According to ML-r2SCAN, tetragonal La2Ir4InSi3 (P-4m2, No. 115) has an imaginary part of the interband dielectric function at 3 eV of 13.4.

According to ML-r2SCAN, Cu15Zn4Si (Im-3m) has an imaginary part of the interband dielectric function at 3 eV of 8.5.

According to ML-r2SCAN, Ca2Zn3In7Si6Ge (R3m) has an imaginary part of the interband dielectric function at 3 eV of 21.4.

According to ML-r2SCAN, hexagonal Hf4Te2Pd15Se2 (P-6m2, No. 187) has an imaginary part of the interband dielectric function at 3 eV of 15.0.